These calculated values have been blurred a little, so none is exact

approximate DFT-HSE06 predicts that the hydrogen interstitial neighboring a zinc-for-tin substitution in cassiterite (SnO2) has a trap depth E_c − E_t (0/-1) of 1.67 eV.

approximate DFT-HSE06 predicts that a gallium monovacancy neighboring a manganese-for-gallium substitution in wurtzite GaN has a trap depth E_c − E_t (-2/-3) of 0.79 eV.

approximate DFT-HSE06 gives a zinc-for-aluminum substitution neighboring a titanium-for-aluminum substitution in wurtzite AlN a trap depth E_c − E_t (+1/0) of 5.51 eV.

approximate DFT-HSE06 gives a silicon-for-zirconium substitution neighboring a nitrogen-for-oxygen substitution in baddeleyite (ZrO2) (remark: N_O–Si_Zr(+5) can rearrange into a lower defect; N_O–Si_Zr(+5) may not be converged; N_O–Si_Zr(+4) has rearranged away from the named sites) a trap depth E_c − E_t (+5/+4) of 4.38 eV.

approximate DFT-HSE06 gives P on Si's site next to interstitial H in β-Si3N4 (P63/m) (remark: some electrons of P_Si–H_i(-4) may be the host's own; P_Si–H_i(-4) may not be converged) a trap depth E_c − E_t (-2/-4) of 0.65 eV.

approximate DFT-HSE06 predicts that an oxygen monovacancy neighboring a nitrogen-for-oxygen substitution in MgO (No. 225) has a trap depth E_c − E_t (+1/0) of 3.31 eV.

approximate DFT-HSE06 predicts that the hydrogen interstitial neighboring a substitutional silicon impurity in cubic diamond (C) (remark: Si_C–H_i(0) is lower with its parts further apart) has a trap depth E_c − E_t (0/-1) of 1.92 eV.

approximate DFT-HSE06 gives a nitrogen-for-oxygen substitution neighboring a chlorine-for-oxygen substitution in monoclinic Ga2O3 a trap depth E_c − E_t (+1/0) of 2.26 eV.

approximate DFT-HSE06 gives an oxygen monovacancy neighboring a hafnium-for-aluminum substitution in sapphire (Al2O3) a trap depth E_c − E_t (-2/-3) of 0.89 eV.

approximate DFT-HSE06 gives Hf vacancy in HfZrO4 (Pc) (an ordered alloy) (remark: the host may rearrange around v_Hf(-1); v_Hf can rearrange into a lower defect) a trap depth E_c − E_t (-1/-2) of 3.88 eV.

approximate DFT-HSE06 gives La on Ca's site next to Na on Ca's site in CaF2 (Fm-3m) a trap depth E_c − E_t (0/-1) of 0.73 eV.

approximate DFT-HSE06 predicts that Si on Hf's site next to a vacancy of Hf in monoclinic HfO2 (P21/c) (remark: the host may rearrange around Si_Hf–v_Hf(0); Si_Hf–v_Hf can rearrange into a lower defect) has a trap depth E_c − E_t (0/-3) of 3.79 eV.

approximate DFT-HSE06 gives a tungsten-for-indium substitution neighboring a nitrogen-for-oxygen substitution in bixbyite In2O3 a trap depth E_c − E_t (+4/+2) of 1.69 eV.

approximate DFT-HSE06 predicts that a nitrogen-for-oxygen substitution neighboring an aluminum-for-germanium substitution in rutile GeO2 (remark: Al_Ge–N_O(+3) has rearranged away from the named sites) has a trap depth E_c − E_t (+3/-1) of 2.23 eV.